Estimates only: a machine-learned model predicted what each named method would give, and no value below is a calculation or measurement. Some random noise has been added.

What does surrogate HSE06 give for the neutral-state binding energy of InP containing an interstitial Co atom and Si substituting for In as nearest neighbours? 0.65 eV.
We consider the Pd(111)/TiN(001) (rock salt structure) stack with S at a coverage of 0.67 ML between the layers (remark: not checked against measurements), for which the surrogate r2SCAN film-substrate work of separation (including relaxation, with the impurity remaining on the surface where it is more stable) is 0.5 J/m².
For the B-on-Si substitution with Zn at an interstitial site as its nearest neighbour in SiGe (F-43m) (remark: all defects neutral), the binding energy at the surrogate HSE06 level of theory is about 1.5 eV.
Note that the surrogate r2SCAN segregation energy (final minus initial energy as the dopant leaves the semiconductor interior for the best interface site) for an interface between Hf5Si3 and SiGe(110) containing Mg at a site normally held by Si (remark: an idealized interface) is -1.8 eV.
Evaluating the defect-defect binding energy for N at a site normally held by Se paired with Ta occupying one Zn site at nearest-neighbour distance in zinc-blende ZnSe (remark: all defects neutral) with surrogate HSE06 gives about 3.8 eV.
Property: complex binding energy (sum of the two neutral formation energies minus that of the neutral pair); system: the N_Te substitutional defect adjacent to an extra Ru atom between lattice sites in CdTe (F-43m); surrogate HSE06 value: about 2.3 eV.
For the nearest-neighbour pair of the B interstitial and a single Ag atom replacing Ge in Ge (remark: all defects neutral), surrogate HSE06 gives the pair binding energy as about 2.67 eV.
When the nearest-neighbour configuration of the In monovacancy and Al at a site normally held by Ga in In0.5Ga0.5As, with In and Ga in alternate (001) planes (the real alloy is mostly random) is treated with surrogate HSE06, the neutral-state binding energy is -0.1 eV.
The defect-pair binding energy (all species neutral, positive for attraction) that surrogate HSE06 assigns to a defect pair in monolayer MoTe2 with Cu occupying one Te site next to an adsorbed Ta atom is about 1.0 eV.
According to surrogate r2SCAN, the segregation energy (best interface site versus semiconductor bulk, negative values favour pile-up) for the Nb_i defect where RuB2 (relaxed from COD 1510818) meets Ge(001) (remark: an idealized interface) equals -1.7 eV.
Entry for an overlayer of Sb(0001) on W2B(101) (CuAl2 structure) with 9.9 atoms of F per square nanometre at the buried interface (remark: not checked against measurements): surrogate r2SCAN work of separation = 0.03 J/m².
Q: What is the surrogate HSE06 defect binding energy (pair and separate parts all uncharged, positive means bound) for Br occupying one F site immediately neighbouring Ni at a site normally held by Ca in CaF2? A: 1.08 eV.
Result for the NiAl(110)/rock salt-type TiC(110) stack with a sheet density of 3.8e14 O atoms per cm² between the layers (remark: this method has passed no lab check, and failed one on pairs that react), surrogate r2SCAN+rVV10 level, relaxed adhesion energy (work per area to split the interface, minimized over which surface keeps the impurity): about 3.26 J/m2.
If you need the segregation energy per atom (most stable interface position minus a position inside the semiconductor) for Sn on the Ge sublattice placed at the ScRu-on-Ge(001) interface (remark: an idealized interface), surrogate r2SCAN gives -0.2 eV.
In the surrogate r2SCAN+rVV10 description of an overlayer of Sn(100) on RuB2(210) (ruthenium diboride structure) with Cr at 11.1 atoms per nm² at the buried interface (remark: this method has passed no lab check, and failed one on pairs that react), the relaxed separation energy per unit area is 3.1 J/m2.
For the total association energy (energy released when the vacancy and all dopants come together, all species neutral) of a monovacancy with one Ga and one As substituted in its first shell in Ge, surrogate HSE06 yields about 2.10 eV.
